ML-DFT (r2SCAN) predicts that Li2AlBS4 in I-4 (temperature: 300 K) has a κ-weighted median phonon speed of 3.7 km s⁻¹. ML-DFT (r2SCAN) predicts that Zn3Rh4Sn2 in P-3m1 has a small-sphere absorption in water over the 400–700 nm range of 21 μm²/μm³. ML-DFT (r2SCAN) predicts that ScPd2ZnPt2 in P-3m1 has a DOS at EF of 0.37 per eV per atom. ML-DFT (r2SCAN) gives Ca2Ir2In3 in C2/m a C33 of 134 GPa.